Calculated results with some random noise added

1. monoclinic HfO2, S_O-F_i pair: approximate HSE06 (remark: S_O–F_i(+5) can rearrange into a lower defect; the host may rearrange around S_O–F_i(+5); S_O–F_i(+5) may not be converged; S_O–F_i(+3) can rearrange into a lower defect; S_O–F_i can rearrange into a lower defect; the host may rearrange around S_O–F_i(+3)) transition level above valence band (+5/+3) 1.63 eV